Estimated by a model fitted to DFT

Within ML-predicted HSE06 hybrid DFT, O substituting for As complexed with Se substituting for As in cubic gallium arsenide (remark: shallow levels aren't counted) is found to have a (2+/0) CTL above the VBM of 0.54 eV.

Cu on Hf's site next to Y on Zr's site in HfZrO4 [Pc] (an ordered alloy) was studied in surrogate HSE06 hybrid DFT (remark: shallow levels aren't counted), where its (0/-) CTL above the VBM equals 0.93 eV.

Within surrogate HSE06 hybrid DFT, Ta on C's site next to interstitial N in 4H-SiC [P63mc] (remark: shallow levels aren't counted) is found to have a (+/0) CTL above the VBM of 1.4 eV.

Hf on Y's site next to Zn on Y's site in cubic Y2O3 [Ia-3] was studied in ML-estimated HSE06 hybrid DFT (remark: shallow levels aren't counted), where its (+/0) CTL above the VBM equals 0.84 eV.

Mg substituting for Ti complexed with an interstitial Ni atom in anatase (titanium dioxide) was studied in surrogate HSE06 hybrid DFT (remark: shallow levels aren't counted), where its (-/2-) CTL above the VBM equals 3.47 eV.

Interstitial Cr next to interstitial H in diamond cubic Si [Fd-3m] was studied in surrogate HSE06 hybrid DFT (remark: shallow levels aren't counted), where its (+/0) CTL above the VBM equals 0.24 eV.

C on O's site next to Mn on Ga's site in β-Ga2O3 [C2/m] was studied in estimated HSE06 hybrid DFT (remark: shallow levels aren't counted), where its (0/-) CTL above the VBM equals 3.18 eV.

As on O's site next to Nb on Mg's site in MgO [Fm-3m] was studied in ML-HSE06 hybrid DFT (remark: shallow levels aren't counted), where its (4+/3+) CTL above the VBM equals 0.71 eV.